compound; method; remark; volumetric mass density [g/cm³]
amorphous Cu82Al8Nb10; ML-r²SCAN; a learned potential made the glass; 8.3
a-Ge0.34As0.33Te0.24S0.09; ML-r2SCAN+rVV10; a learned potential made the glass; 5.0
a-Ta0.82Al0.18O2.32; ML-r2SCAN+rVV10; a learned potential made the glass; 6.9
amorphous Al82Si12Hf6 oxide; ML-r2SCAN+rVV10; a learned potential made the glass; 3.6